Surrogate-model predictions

Be on Ga's site next to interstitial N in wurtzite GaN (space group P63mc) was studied in ML-estimated HSE06, where its binding energy (positive if they attract) (Be_Ga(-1) + N_i(+1) → Be_Ga–N_i(0)) equals 1.59 eV.

P at a site normally held by Hf paired with the Na interstitial at nearest-neighbour distance in monoclinic HfO2 was studied in surrogate HSE06, where its defect-pair binding energy for P_Hf(-3) + Na_i(+1) → P_Hf–Na_i(-2) equals 1.79 eV.

Br on C's site next to Ge on Si's site in 4H-SiC was studied in estimated HSE06, where its binding energy of the complex formed via Br_C(-1) + Ge_Si(0) → Br_C–Ge_Si(-1) equals 0.08 eV.

Within surrogate HSE06, a vacant Si site and the N interstitial side by side in diamond cubic Si (space group Fd-3m) is found to have a binding energy (positive if they attract) (v_Si(-1) + N_i(0) → v_Si–N_i(-1)) of 2.76 eV.

Within surrogate HSE06, F on the O sublattice directly beside the As_O substitutional defect in cubic In2O3 is found to have a Fermi-level-dependent binding energy at the conduction band's bottom of 0.64 eV.

Within estimated HSE06, the Ga_B substitutional defect next to a single H interstitial in h-BN (space group P63/mmc) is found to have an association energy for Ga_B(0) + H_i(-1) → Ga_B–H_i(-1) of 0.92 eV.

Within ML-estimated HSE06, a complex of barium replacing a zirconium atom and a chromium interstitial in baddeleyite (ZrO2) is found to have a binding energy (attraction positive) for Ba_Zr(-2) + Cr_i(0) → Ba_Zr–Cr_i(-2) of 0.39 eV.

Within estimated HSE06, a vacant Mo site and N substituting for S on neighbouring sites in molybdenite (MoS2) (space group P63/mmc) is found to have a complex binding energy for total charge -1 of 0.48 eV.

In on Ga's site next to interstitial Be in β-Ga2O3 was studied in ML-predicted HSE06, where its binding energy, neutral complex from neutral partners equals 0.19 eV.

Within surrogate HSE06, a nearest-neighbor pair of an extra, interstitial carbon atom and nitrogen at an oxygen site in θ-Al2O3 (space group C2/m) is found to have a binding energy (positive if they attract) (N_O(-1) + C_i(+1) → N_O–C_i(0)) of 1.98 eV.

Within ML-HSE06, interstitial C next to interstitial Na in cubic GaAs is found to have an energy released by the reaction C_i(0) + Na_i(+1) → C_i–Na_i(+1) of 0.45 eV.

Interstitial Ni as a nearest neighbour of the Y-on-Al substitution in w-AlN was studied in surrogate HSE06, where its binding energy (positive if they attract) (Y_Al(0) + Ni_i(0) → Y_Al–Ni_i(0)) equals 0.28 eV.